Rough figures, taken from calculations and perturbed at random.

Approximate r2SCAN (Ansatz, on a learned potential's structure, coarse mesh, cutoff ev: 700) segregation energy normalized by the number of defects for a Σ13(510) grain boundary in Cu with C at interstitial site 1, O at the roomy substitutional site and a vacancy at the tight site: -1.11 eV.
If you need the segregation energy normalized by the number of defects for a Σ5(210) grain boundary in Rh with C in hole 1, approximate LDA (VASP, on a learned potential's structure, mesh ang: 32) gives about -0.46 eV.
For the segregation energy normalized by the number of defects of the carbon-decorated Σ5(210) grain boundary of copper (solute in interstice 2, 2-fold supercell), approximate r2SCAN (VASP, on a learned potential's structure, cutoff ev: 450, mesh ang: 32) yields -0.44 eV.
The approximate r2SCAN (Ansatz, relaxing) segregation energy normalized by the number of defects for a Σ3(112) boundary in molybdenum with one oxygen atom segregated to interstitial position 2 and one replacing the host atom at the small-volume site per 2-fold cell is -1.98 eV.
The approximate r2SCAN functional places the segregation energy normalized by the number of defects for a Σ3 twist (110) grain boundary in Cu, second form, with its roomy atom taken out, in a 2-fold cell at about -0.24 eV.
Here the segregation energy normalized by the number of defects for a Σ27(115) grain boundary in Co with O in hole 1 is given by approximate LDA (VASP, mesh ang: 32) as -0.4 eV.
For the segregation energy normalized by the number of defects for a Σ3(112) grain boundary in W with B in hole 1 and Si for its tight atom, in a 2-fold cell, the approximate r2SCAN (Ansatz, relaxing) value is about -0.7 eV.
Note on a (10-12) grain boundary in Ru with O in hole 1 and O in hole 3: segregation energy normalized by the number of defects with approximate r2SCAN is -2.14 eV.
Evaluating the segregation energy normalized by the number of defects for a (10-11) grain boundary in Ru with O in hole 3, in a 2-fold cell with approximate r2SCAN (Ansatz, on a learned potential's structure, mesh ang: 32) gives about -0.32 eV.
The approximate LDA (VASP, on a learned potential's structure, mesh ang: 32) segregation energy normalized by the number of defects for a (10-12) grain boundary in Ru with O in hole 1 is about -1.68 eV.
Entry for a Σ13(134) grain boundary in W with H in hole 2: approximate r2SCAN (VASP, on a learned potential's structure, cutoff ev: 450, mesh ang: 32, semicore: True) segregation energy normalized by the number of defects = about -0.75 eV.
For reference, the approximate r2SCAN (Ansatz, on a learned potential's structure, mesh ang: 32) segregation energy normalized by the number of defects for a (10-15) grain boundary in Ru with C in hole 1 and O for its tight atom is -1.26 eV.
